Neither calculated nor measured, every value below is a machine-learned model's estimate of what the named method would find. Some random noise has been added.

Applied to an extra Cr atom between lattice sites and Ni at an interstitial site side by side in zinc-blende InP, ML-estimated HSE06 gives the association energy (energy released on pairing, with all species neutral) as 0.87 eV.
When La substituting for Mo in the first coordination shell of the V_Mo defect in monolayer MoSe2 is treated with ML-estimated HSE06, the binding energy (neutral pair relative to its separate neutral parts, positive if bound) is about 1.2 eV.
We consider Al2O3 (R-3c) containing S on the O sublattice and a single Bi atom replacing O as nearest neighbours, for which the ML-estimated HSE06 neutral binding energy (referenced to the two isolated neutral defects, positive if pairing is favoured) is 0.1 eV.
In ML-estimated HSE06, the binding energy (separated minus paired, all defects neutral) associated with a pair of adjacent defects in Hf0.5Zr0.5O2 in hafnia's polar orthorhombic form, with Hf and Zr in alternate (001) planes comprising the Al_Hf substitutional defect and Re substituting for Zr is 1.6 eV.
Entry for one Co atom adsorbed on the sheet immediately neighbouring one B atom adsorbed on the sheet in monolayer WSe2: ML-estimated HSE06 pairing energy (isolated neutral defects minus neutral pair, positive if bound) = 1.8 eV.
The ML-estimated HSE06 pairing energy (isolated neutral defects minus neutral pair, positive if bound) for a complex of Bi on the O sublattice and Ti at an interstitial site at nearest-neighbour separation in tetragonal SrTiO3 is 2.9 eV.
For a system consisting of zinc-blende GaSb containing a single Zr interstitial and the As-on-Ga substitution as nearest neighbours, the ML-estimated HSE06 binding energy (energy released when two neutral defects form a neutral pair) is 1.20 eV.
The pairwise binding energy that ML-estimated HSE06 assigns to the first-neighbour pair formed by Sr at a site normally held by Zr and interstitial Zn in zircon, ZrSiO4 (remark: all defects neutral) is 7.1 eV.
Checked the ML-estimated HSE06 neutral binding energy (referenced to the two isolated neutral defects, positive if pairing is favoured) for substitutional P on the N site next to Br at a site normally held by N in bulk hexagonal BN and got 2.93 eV.
In the case of a defect pair in ZnSe (F-43m) with Mo at a site normally held by Zn next to P occupying one Se site, the binding energy (drop in energy from two distant neutral defects to one neutral pair) from ML-estimated HSE06 is 3.1 eV.
With the ML-estimated HSE06 functional, the binding energy (drop in energy from two distant neutral defects to one neutral pair) for the Mo-on-Hf substitution and one Co atom in an interstitial position side by side in hafnon, HfSiO4 works out to about 5.2 eV.
For the pair binding energy of monoclinic HfO2 containing a single Ti interstitial and one Sc atom in place of a host Hf atom as nearest neighbours (remark: all defects neutral), ML-estimated HSE06 yields 4.99 eV.
Checked the ML-estimated HSE06 pair binding energy (neutral charge states, negative if unbound) for a pair of adjacent defects in monolayer MoTe2 comprising the C_Mo substitutional defect and an adsorbed Pt atom and got 3.0 eV.
Based on ML-estimated HSE06, the pair binding strength (energy by which the neutral pair lies below its separate neutral constituents) for one La atom in place of a host In atom with a single Nb interstitial as its nearest neighbour in crystalline InGaZnO4, with Ga and Zn ordered in rows is estimated at about 0.5 eV.
The binding energy (cost of moving the two defects far apart, all species neutral) that ML-estimated HSE06 assigns to a complex of an extra vanadium atom between lattice sites and a single Cr atom replacing Ge at nearest-neighbour separation in quartz-type GeO2 is about 4.42 eV.
ML-estimated HSE06 puts the binding energy (separated minus paired, all defects neutral) for a complex of Ca at a site normally held by Ti and Au at a site normally held by Sr at nearest-neighbour separation in tetragonal SrTiO3 at 0.33 eV.
